Learned estimates of DFT results for real and hypothetical materials (not calculations)

When Rh(111)/Zr-terminated ZrB2(0001) (aluminium diboride type) is calculated with ML-r2SCAN+rVV10 (remark: this method failed a lab check), the work of separation is 5.9 J/m².
When Ti(0001)/BaSO4(100) (baryte type) is calculated with ML-r2SCAN+rVV10 (remark: this method failed a lab check), the work of separation is 1.3 J/m².
When Ru(0001)/MgAl2O4(001) (spinel type) is calculated with ML-r2SCAN+rVV10 (remark: this method failed a lab check), the work of separation is 0.9 J/m².
When TiN(001)/Mo-terminated MoB2(0001) (rhombohedral MoB2 type) is calculated with ML-r2SCAN+rVV10 (remark: this method failed a lab check), the work of separation is 3.0 J/m².
When Tl(0001)/HfC(110) (rock salt type) is calculated with ML-r2SCAN+rVV10 (remark: this method failed a lab check), the work of separation is 2.1 J/m².
When AgMg(110)/Pd-terminated PdCoO2(0001) (delafossite type) is calculated with ML-r2SCAN+rVV10 (remark: this method failed a lab check), the work of separation is 4.1 J/m².
We ran ML-r2SCAN+rVV10 on CoAl(110)/LiTaO3(10−10) (lithium niobate type) (remark: this method failed a lab check) and found that its work of separation is 1.2 J/m².
We ran ML-r2SCAN+rVV10 on Pt(001) on WB(112) (α-MoB structure) (remark: this method failed a lab check) and found that its work of separation is 4.7 J/m².
We ran ML-r2SCAN+rVV10 on Fe(110)/WSi2(001) (molybdenum disilicide type) (remark: this method failed a lab check) and found that its work of separation is 4.3 J/m².
When Ca(001)/GaN(10−10) (wurtzite type) is calculated with ML-r2SCAN+rVV10 (remark: this method failed a lab check), the work of separation is 1.9 J/m².
When Sb(0001) on Al2O3(0001) (corundum structure) is calculated with ML-r2SCAN+rVV10 (remark: this method failed a lab check), the work of separation is 0.4 J/m².
We ran ML-r2SCAN+rVV10 on Zn(0001)/TaSi2(0001) (C40 type) (remark: this method failed a lab check) and found that its work of separation is 2.3 J/m².
We ran ML-r2SCAN+rVV10 on Pd(001)/N-terminated TaN(11−21) (ε-TaN structure) (remark: this method failed a lab check) and found that its work of separation is 3.2 J/m².
When Ru(0001) on Li2O(111) (antifluorite structure) is calculated with ML-r2SCAN+rVV10 (remark: this method failed a lab check), the work of separation is 0.7 J/m².
When Sr(111) on MoN(10−11) (δ-MoN structure) is calculated with ML-r2SCAN+rVV10 (remark: this method failed a lab check), the work of separation is 2.1 J/m².
When Ni(111)/CaF2(111) (fluorite type) is calculated with ML-r2SCAN+rVV10 (remark: this method failed a lab check), the work of separation is 0.5 J/m².
We ran ML-r2SCAN+rVV10 on Cu(111)/MoB2(01−12) (rhombohedral MoB2 type) (remark: this method failed a lab check) and found that its work of separation is 3.3 J/m².
When Ru(0001) on RhSi(001) (FeSi structure) is calculated with ML-r2SCAN+rVV10 (remark: this method failed a lab check), the work of separation is 4.1 J/m².
We ran ML-r2SCAN+rVV10 on Rh(001) on WO3(001) (monoclinic tungsten trioxide structure) (remark: this method failed a lab check) and found that its work of separation is 1.0 J/m².
We ran ML-r2SCAN+rVV10 on TiN(001) on LiGaO2(010) (β-NaFeO2 structure) (remark: this method failed a lab check) and found that its work of separation is 1.4 J/m².
We ran ML-r2SCAN+rVV10 on Mg(0001)/PbF2(111) (fluorite type) (remark: this method failed a lab check) and found that its work of separation is 0.8 J/m².
We ran ML-r2SCAN+rVV10 on Rh(001)/SrHfO3(001) (orthorhombic perovskite type) (remark: this method failed a lab check) and found that its work of separation is 1.8 J/m².
We ran ML-r2SCAN+rVV10 on Al3Sc(111)/ReB2(11−20) (rhenium diboride type) (remark: this method failed a lab check) and found that its work of separation is 4.1 J/m².
We ran ML-r2SCAN+rVV10 on Co(0001) on MgO(110) (rock salt structure) (remark: this method failed a lab check) and found that its work of separation is 2.0 J/m².
We ran ML-r2SCAN+rVV10 on Pt(111) on YF3(001) (β-YF3 structure) (remark: this method failed a lab check) and found that its work of separation is 0.7 J/m².
When Ta(110)/N-terminated MoN(11−20) (δ-MoN type) is calculated with ML-r2SCAN+rVV10 (remark: this method failed a lab check), the work of separation is 4.5 J/m².
We ran ML-r2SCAN+rVV10 on Tl(0001)/Mo2C(110) (ζ-Fe2N type) (remark: this method failed a lab check) and found that its work of separation is 2.0 J/m².
When Cr(110)/ZnO(10−10) (wurtzite type) is calculated with ML-r2SCAN+rVV10 (remark: this method failed a lab check), the work of separation is 2.3 J/m².
We ran ML-r2SCAN+rVV10 on Ni(111)/BAs(110) (zinc blende type) (remark: this method failed a lab check) and found that its work of separation is 2.7 J/m².
We ran ML-r2SCAN+rVV10 on Pt3Sn(111)/TiN(110) (rock salt type) (remark: this method failed a lab check) and found that its work of separation is 3.1 J/m².
We ran ML-r2SCAN+rVV10 on Co(0001)/Ti-terminated Ti2SC(0001) (211 MAX type) (remark: this method failed a lab check) and found that its work of separation is 4.7 J/m².
We ran ML-r2SCAN+rVV10 on TiAl(101)/NiGe(111) (MnP type) (remark: this method failed a lab check) and found that its work of separation is 3.1 J/m².